Estimates from a network trained on simulations (not simulated directly)

We ran ML-r2SCAN+rVV10 on rhombohedral HfSn2Te4S2 [R3m] and found that its density of states at the Fermi level is 0.181 per eV per atom.

We ran ML-r2SCAN on hexagonal ScNb2B6 [P6/mmm] and found that its imaginary part of the dielectric constant at a wavelength of 633 nm is 17.8.

When orthorhombic Rb7Sc7Ti5Cu7S29 [C222_1] is calculated with ML-r2SCAN, the magnon bandwidth is 124 meV.

We ran ML-r2SCAN+rVV10 on rhombohedral Y5Hf3MnSb [R3m] and found that its optical dielectric constant (real part, 633 nm) is 0.2.